Surrogate-model predictions

## P21 HfZrO4(001) [ferroelectric hafnia (100)] on R-3c AlF3(01-12)
ML-predicted r²SCAN+rVV10 results
work of separation: 1.75 J/m²

## fcc Cu(111) covered by fcc Al(111)
ML-predicted r²SCAN+rVV10 results
work of separation: 2.99 J/m²

## Pnma Pt2Ge3(100) on Fm-3m TaN(100)
ML-predicted r²SCAN+rVV10 results
work of separation: 2.17 J/m²

## rutile IrO<sub>2</sub>(100) covered by α-Pt<sub>2</sub>Si(101)
ML-predicted r²SCAN+rVV10 results
work of separation: 2.03 J/m²

## tetragonal Ga<sub>2</sub>AsP(100) [zincblende (110)] covered by cubic LaCd(110)
ML-predicted r²SCAN+rVV10 results
remark: this method failed a lab check: work of separation
work of separation: 2.13 J/m²

## rhombohedral RbLuO<sub>2</sub>(0001) covered by cubic YZn(111)
ML-predicted r²SCAN+rVV10 results
remark: this method failed a lab check: work of separation
work of separation: 0.46 J/m²

## orthorhombic Cu<sub>3</sub>Sn(100) covered by kagome CoSn(0001)
ML-predicted r²SCAN+rVV10 results
work of separation: 3.35 J/m²

## 4H SiC(11-20) covered by cubic VN(100)
ML-predicted r²SCAN+rVV10 results
remark: this method failed a lab check: work of separation
work of separation: 2.03 J/m²

## P-3m1 Zr5Te6(10-10) on Cmce LaOS(110)
ML-predicted r²SCAN+rVV10 results
remark: this method failed a lab check: work of separation
work of separation: 1.12 J/m²

## brownmillerite Ba<sub>2</sub>In<sub>2</sub>O<sub>5</sub>(100) covered by C40 NbGe<sub>2</sub>(0001)
ML-predicted r²SCAN+rVV10 results
remark: this method failed a lab check: work of separation
work of separation: 2.23 J/m²

## tetragonal PtS(101) covered by hexagonal TaSi<sub>2</sub>(10-11)
ML-predicted r²SCAN+rVV10 results
remark: this method failed a lab check: work of separation
work of separation: 2.53 J/m²

## R-3m Sb(01-15) on I-42d AgGaTe2(110)
ML-predicted r²SCAN+rVV10 results
remark: this method failed a lab check: work of separation
work of separation: 0.4 J/m²

## P4/mmm MnPt(110) on P4mm BaTiO3(210)
ML-predicted r²SCAN+rVV10 results
remark: this method failed a lab check: work of separation
work of separation: 1.66 J/m²

## orthorhombic CaSc<sub>2</sub>O<sub>4</sub>(001) covered by cubic ZrO<sub>2</sub>(111)
ML-predicted r²SCAN+rVV10 results
work of separation: 1.86 J/m²

## cubic ZrO<sub>2</sub>(110) covered by zinc-blende AlSb(110)
ML-predicted r²SCAN+rVV10 results
work of separation: 1.29 J/m²

## orthorhombic Cs<sub>2</sub>Se<sub>3</sub>(010) covered by cubic ScSb(100)
ML-predicted r²SCAN+rVV10 results
remark: this method failed a lab check: work of separation
work of separation: 0.32 J/m²

## cubic YPt<sub>3</sub>(110) covered by cubic YIr<sub>2</sub>(100)
ML-predicted r²SCAN+rVV10 results
work of separation: 4.1 J/m²

## cubic ScAl<sub>3</sub>(111) covered by orthorhombic Ni<sub>3</sub>B(010)
ML-predicted r²SCAN+rVV10 results
work of separation: 4.6 J/m²

## Pnma SrRuO3(010) on F-43m BeTe(110)
ML-predicted r²SCAN+rVV10 results
remark: this method failed a lab check: work of separation
work of separation: 0.86 J/m²

## tetragonal Ca<sub>2</sub>ZnN<sub>2</sub>(110) covered by fergusonite GdNbO<sub>4</sub>(010)
ML-predicted r²SCAN+rVV10 results
work of separation: 0.67 J/m²

## Au(001)/Al-ended Ti<sub>2</sub>AlC(0001) (211 MAX type)
ML-predicted r²SCAN+rVV10 results
remark: this method has passed no lab check, and failed one on pairs that react
work of separation: 3.14 J/m²

## cubic RbF(100) covered by hexagonal Ta<sub>2</sub>GaC(0001)
ML-predicted r²SCAN+rVV10 results
remark: this method failed a lab check: work of separation
work of separation: 0.26 J/m²

## Pbcm CaNb2O4(100) on Pnma SrSnO3(010)
ML-predicted r²SCAN+rVV10 results
work of separation: 2.14 J/m²

## orthorhombic LaYO<sub>3</sub>(100) covered by cubic CoAl(110)
ML-predicted r²SCAN+rVV10 results
remark: this method failed a lab check: work of separation
work of separation: 1.46 J/m²

## ferroelectric orthorhombic ZrO<sub>2</sub>(110) covered by cubic TiPtGe(110)
ML-predicted r²SCAN+rVV10 results
work of separation: 2.18 J/m²

## P63/mmc WB2(0001) on P63/mmc Zr3Al3C5(0001)
ML-predicted r²SCAN+rVV10 results
work of separation: 3.51 J/m²

## monoclinic ScTaO<sub>4</sub>(010) covered by hexagonal TaSi<sub>2</sub>(10-11)
ML-predicted r²SCAN+rVV10 results
remark: this method failed a lab check: work of separation
work of separation: 1.17 J/m²

## rhombohedral CuAlO<sub>2</sub>(11-20) covered by hexagonal HfB<sub>2</sub>(0001)
ML-predicted r²SCAN+rVV10 results
remark: this method failed a lab check: work of separation
work of separation: 2.42 J/m²

## tetragonal Nb<sub>21</sub>S<sub>8</sub>(110) covered by rhombohedral NiS(11-20)
ML-predicted r²SCAN+rVV10 results
work of separation: 3.79 J/m²

## cubic ZrMo<sub>2</sub>(100) covered by rutile IrO<sub>2</sub>(101)
ML-predicted r²SCAN+rVV10 results
work of separation: 5.16 J/m²

## trigonal Cs<sub>2</sub>PtC<sub>2</sub>(10-10) covered by monoclinic HfS<sub>3</sub>(001)
ML-predicted r²SCAN+rVV10 results
work of separation: 0.38 J/m²

## half-Heusler TmNiSb(110) covered by hexagonal Tm(10-11)
ML-predicted r²SCAN+rVV10 results
remark: this method failed a lab check: work of separation
work of separation: 2.48 J/m²